Surrogate-model predictions

estimated r²SCAN+rVV10 predicts that Fm-3m CaSe(100) on F-43m BeTe(100) has a work of interfacial separation of 0.84 J m⁻².
estimated r²SCAN+rVV10 predicts that Ru5Si3(110) [Pbam] deposited on Ti2AlC(0001) [P63/mmc] has a work of interfacial separation of 5.12 J m⁻².